{"formula": "B2H8Mn", "sg": "P-3, #147", "xc": "ML-r2SCAN", "average electron effective mass [mₑ]": 3}
{"formula": "scandium carbide Sc8C5", "sg": "R-3m, #166", "case": "(01-12) facet", "xc": "ML-r2SCAN", "surface energy σ [J/m^2]": 1.3}
{"formula": "InGaAs (In content 56.25%)/In0.25Ga0.75As0.75Sb0.25 heterojunction (substrate: InP(001))", "xc": "ML-HSE06 + SOC", "remark": "this method failed a lab check", "valence band offset (In0.5625Ga0.4375As relative to In0.25Ga0.75As0.75Sb0.25) [eV]": -0.2}
{"formula": "K3NbSe4", "sg": "Pnma", "xc": "ML-r²SCAN+rVV10", "modulus of rigidity (G) [GPa]": 9}
{"formula": "I4/mmm Nd2O2Te(101) on Pnma SrIn2O4(101), fit 2", "xc": "ML-r²SCAN+rVV10 with HSE06 band edges", "remark": "4f levels left out", "valence band offset (Nd2O2Te relative to SrIn2O4) [eV]": 2.7}
{"formula": "Cu(110)/monolayer GeSe contact", "xc": "ML-r²SCAN+rVV10 with HSE06 band edges", "remark": "this method failed a lab check", "Schottky barrier height for electrons [eV]": 0.9}
{"formula": "Fe3Gd2O15Sn3Zn3", "sg": "P4122, #91", "xc": "ML-r²SCAN and HSE06", "ε(0)": 13}
{"formula": "potassium iron hafnium sulfide KFeHfS3", "sg": "Cm, #8", "xc": "ML-r2SCAN", "ε(0)": 17}
{"formula": "Ba3Tl2Si3O12", "sg": "Ia-3d", "xc": "ML-r2SCAN", "ε(0)": 12}
{"formula": "Cs2Cu7Nb3Te12", "sg": "Imm2", "xc": "ML-r2SCAN", "E_form [eV atom⁻¹]": -0.5}
{"formula": "In0.25Al0.75Sb/In0.4375Al0.0625Ga0.5As0.875Sb0.125 on Si0.625Ge0.375(001)", "xc": "ML-HSE06 + SOC", "remark": "this method failed a lab check", "conduction band offset (In0.4375Al0.0625Ga0.5As0.875Sb0.125 relative to In0.25Al0.75Sb) [eV]": -0.1}
{"formula": "silicon zirconium lithium oxide glass (Zr/(Si+Zr+Li) = 0.27, Li/(Si+Zr+Li) = 0.04)", "xc": "ML-r²SCAN with HSE06's shift", "remark": "a learned potential made the glass; this method failed a lab check", "estimated Tauc band gap [eV]": 5.9}
{"formula": "cesium nitride CsN5", "sg": "Pnma, #62", "xc": "ML-HSE06", "optical dielectric constant": 2.4}
{"formula": "Ag2Fe5Al intermetallic", "sg": "Immm, #71", "xc": "ML-r2SCAN", "estimated bandgap [eV]": 0.0}
{"formula": "La-doped In2O3 glass (20 cation % La)", "xc": "ML-r2SCAN", "remark": "a learned potential made the glass", "static dielectric constant": 18}
{"formula": "protactinium ruthenium boride PaRu3B", "sg": "Pm-3m, #221", "xc": "ML-r²SCAN+rVV10", "compression modulus [GPa]": 258}